Approximate values from a learned model for known or invented materials (not first-principles results).

Calculations on the (010) surface plane of rhenium sulfide selenide (ReSeS) (C2/c, #15) with ML-r2SCAN+rVV10 yield a γ$_{surf}$ of 1.1 J/m2.
Calculations on the fcc Pd(100)/hexagonal Li$_{3}$As(10$\bar{1}$0) contact with ML-r2SCAN+rVV10 with HSE06 band edges (remark: this method failed a lab check) yield a Schottky barrier Φ$_{n}$ of 0.1 eV.